{"formula": "Ba2GeCeO6", "sg": "R-3", "xc": "ML-HSE", "predicted band gap [eV]": 4.04}
{"formula": "Pt3Bi8", "sg": "R-3", "case": "(2-1-16) surface", "xc": "ML-r2SCAN+rVV10", "surface energy [J/m²]": 0.72}
{"formula": "Li3MoO4", "sg": "P-1", "case": "at T = 300 K", "xc": "ML-r²SCAN", "isotopically pure lattice thermal conductivity [W/(m K)]": 4.1}
{"formula": "SrHfO3/SrZrxHf1−xO3 (x = 0.5) heterojunction, pseudomorphic on KNb0.5Sb0.5O3(001)", "xc": "an ML model of a dielectric-dependent hybrid+SOC", "remark": "this method failed a lab check", "hole barrier from the first layer into the second [eV]": 0.06}